Surrogate-model predictions

ML-predicted r2SCAN+rVV10 run on Pbcn W2C(010) on Fm-3m SnTe(111) (remark: this method failed a lab check: work of separation) finished: ideal work of separation = 2.2 J m⁻²
ML-predicted r2SCAN+rVV10 run on Fm-3m Cu (111) on top of I-42d AgAlTe2 (101) (remark: this method failed a lab check: work of separation) finished: ideal work of separation = 1.3 J m⁻²
ML-predicted r2SCAN+rVV10 run on R-3m Bi (01-12) on top of I-4 Ti3Ge (110) finished: ideal work of separation = 2 J m⁻²
ML-predicted r2SCAN+rVV10 run on I4/m Nb5Se4(110) on Fm-3m Al(100) finished: ideal work of separation = 1.3 J m⁻²